a-Ge$_{24}$Te$_{54}$S$_{22}$ (at.%)
functional: ML-r2SCAN+rVV10
remark: a learned potential made the glass
mass density ρ$_{m}$: 4.7 g cm⁻³

a-Ga$_{8}$Sb$_{20}$Te$_{72}$ (at.%)
functional: ML-r2SCAN+rVV10
remark: a learned potential made the glass
mass density ρ$_{m}$: 5.7 g cm⁻³

amorphous Al39Hf37Ti17Ge7 oxide
functional: ML-r2SCAN+rVV10
remark: a learned potential made the glass
mass density ρ$_{m}$: 6.1 g cm⁻³

a-Ga$_{2}$O$_{3}$–SiO$_{2}$ (41.8 mol% Ga$_{2}$O$_{3}$, 58.2 mol% SiO$_{2}$)
functional: ML-r2SCAN+rVV10
remark: a learned potential made the glass
mass density ρ$_{m}$: 3.7 g cm⁻³

a-Ge$_{14}$Si$_{17}$Se$_{69}$ (at.%)
functional: ML-r2SCAN+rVV10
remark: a learned potential made the glass
mass density ρ$_{m}$: 3.6 g cm⁻³

a-Si$_{0.91}$Zr$_{0.09}$O$_{1.8}$N$_{0.14}$
functional: ML-r2SCAN+rVV10
remark: a learned potential made the glass
mass density ρ$_{m}$: 2.5 g cm⁻³

a-SnO$_{2}$–La$_{2}$O$_{3}$ (70.1 mol% SnO$_{2}$, 29.9 mol% La$_{2}$O$_{3}$)
functional: ML-r2SCAN+rVV10
remark: a learned potential made the glass
mass density ρ$_{m}$: 6.4 g cm⁻³

a-ZnO–Ga$_{2}$O$_{3}$–Al$_{2}$O$_{3}$ (66.7 mol% ZnO, 17.3 mol% Ga$_{2}$O$_{3}$, 16 mol% Al$_{2}$O$_{3}$)
functional: ML-r2SCAN+rVV10
remark: a learned potential made the glass
mass density ρ$_{m}$: 4.8 g cm⁻³

amorphous In55Sn28Hf17 oxide
functional: ML-r2SCAN+rVV10
remark: a learned potential made the glass
mass density ρ$_{m}$: 7.3 g cm⁻³

a-B$_{2}$O$_{3}$–Nb$_{2}$O$_{5}$–ZnO–SiO$_{2}$ (30.5 mol% B$_{2}$O$_{3}$, 25.8 mol% Nb$_{2}$O$_{5}$, 32.8 mol% ZnO, 10.9 mol% SiO$_{2}$)
functional: ML-r2SCAN+rVV10
remark: a learned potential made the glass
mass density ρ$_{m}$: 3.7 g cm⁻³

a-Hf$_{0.37}$Si$_{0.3}$Sr$_{0.23}$Al$_{0.1}$O$_{1.19}$N$_{0.35}$
functional: ML-r2SCAN+rVV10
remark: a learned potential made the glass
mass density ρ$_{m}$: 5.7 g cm⁻³

amorphous B57Al24Y19 oxide
functional: ML-r2SCAN+rVV10
remark: a learned potential made the glass
mass density ρ$_{m}$: 3.1 g cm⁻³

amorphous Hf78Si22 oxynitride with 72% N
functional: ML-r2SCAN+rVV10
remark: a learned potential made the glass
mass density ρ$_{m}$: 8.9 g cm⁻³

a-ZnO–WO$_{3}$–Ga$_{2}$O$_{3}$ (89.7 mol% ZnO, 7.2 mol% WO$_{3}$, 3.1 mol% Ga$_{2}$O$_{3}$)
functional: ML-r2SCAN+rVV10
remark: a learned potential made the glass
mass density ρ$_{m}$: 5.8 g cm⁻³

a-Ta$_{2}$O$_{5}$–Bi$_{2}$O$_{3}$–TiO$_{2}$ (37.1 mol% Ta$_{2}$O$_{5}$, 35.3 mol% Bi$_{2}$O$_{3}$, 27.6 mol% TiO$_{2}$)
functional: ML-r2SCAN+rVV10
remark: a learned potential made the glass
mass density ρ$_{m}$: 7.8 g cm⁻³

a-SnO$_{2}$–SiO$_{2}$–In$_{2}$O$_{3}$–ZnO (48.9 mol% SnO$_{2}$, 25.6 mol% SiO$_{2}$, 11.1 mol% In$_{2}$O$_{3}$, 14.4 mol% ZnO)
functional: ML-r2SCAN+rVV10
remark: a learned potential made the glass
mass density ρ$_{m}$: 5.6 g cm⁻³

a-Te$_{60}$S$_{30}$Al$_{10}$
functional: ML-r2SCAN+rVV10
remark: a learned potential made the glass
mass density ρ$_{m}$: 4.7 g cm⁻³

a-Y$_{2}$O$_{3}$–ZrO$_{2}$–TiO$_{2}$ (28.2 mol% Y$_{2}$O$_{3}$, 53.8 mol% ZrO$_{2}$, 17.9 mol% TiO$_{2}$)
functional: ML-r2SCAN+rVV10
remark: a learned potential made the glass
mass density ρ$_{m}$: 5.2 g cm⁻³

a-ZrO$_{2}$-HfO$_{2}$ (molar ratio 88:12)
functional: ML-r2SCAN+rVV10
remark: a learned potential made the glass
mass density ρ$_{m}$: 6.0 g cm⁻³

amorphous H59B18P23
functional: ML-DFT-r2SCAN
remark: a learned potential made the glass
mass density ρ$_{m}$: 3.3 g cm⁻³

a-Ge$_{7}$As$_{22}$Sb$_{71}$ (at.%)
functional: ML-r2SCAN+rVV10
remark: a learned potential made the glass
mass density ρ$_{m}$: 5.9 g cm⁻³

a-SrO–HfO$_{2}$ (56 mol% SrO, 44 mol% HfO$_{2}$)
functional: ML-r2SCAN+rVV10
remark: a learned potential made the glass
mass density ρ$_{m}$: 6.4 g cm⁻³

a-In$_{7}$Sn$_{4}$Se$_{89}$ (at.%)
functional: ML-r2SCAN+rVV10
remark: a learned potential made the glass
mass density ρ$_{m}$: 4.5 g cm⁻³

amorphous Mo40Zn23In19Sn18 oxide
functional: ML-r2SCAN+rVV10
remark: a learned potential made the glass
mass density ρ$_{m}$: 6.0 g cm⁻³

a-In$_{2}$O$_{3}$–WO$_{3}$–SnO$_{2}$ (50.4 mol% In$_{2}$O$_{3}$, 28.6 mol% WO$_{3}$, 21.1 mol% SnO$_{2}$)
functional: ML-r2SCAN+rVV10
remark: a learned potential made the glass
mass density ρ$_{m}$: 6.9 g cm⁻³

amorphous Sb45Si15Se40
functional: ML-r2SCAN+rVV10
remark: a learned potential made the glass
mass density ρ$_{m}$: 4.8 g cm⁻³

a-TiO$_{2}$–Ta$_{2}$O$_{5}$–Al$_{2}$O$_{3}$ (70.1 mol% TiO$_{2}$, 23.4 mol% Ta$_{2}$O$_{5}$, 6.5 mol% Al$_{2}$O$_{3}$)
functional: ML-r2SCAN+rVV10
remark: a learned potential made the glass
mass density ρ$_{m}$: 5.5 g cm⁻³

amorphous Sb34Ge25Te41
functional: ML-r2SCAN+rVV10
remark: a learned potential made the glass
mass density ρ$_{m}$: 5.8 g cm⁻³

amorphous Sb53Ge19Te21Se7
functional: ML-r2SCAN+rVV10
remark: a learned potential made the glass
mass density ρ$_{m}$: 5.9 g cm⁻³

a-TiO$_{2}$–GeO$_{2}$–SrO (59 mol% TiO$_{2}$, 23 mol% GeO$_{2}$, 18 mol% SrO)
functional: ML-r2SCAN+rVV10
remark: a learned potential made the glass
mass density ρ$_{m}$: 4.1 g cm⁻³

a-SiO$_{2}$–SrO (82 mol% SiO$_{2}$, 18 mol% SrO)
functional: ML-r2SCAN+rVV10
remark: a learned potential made the glass
mass density ρ$_{m}$: 2.7 g cm⁻³

a-Hf$_{0.61}$Y$_{0.21}$Zr$_{0.13}$Ge$_{0.05}$O$_{0.93}$N$_{0.64}$
functional: ML-r2SCAN+rVV10
remark: a learned potential made the glass
mass density ρ$_{m}$: 8.1 g cm⁻³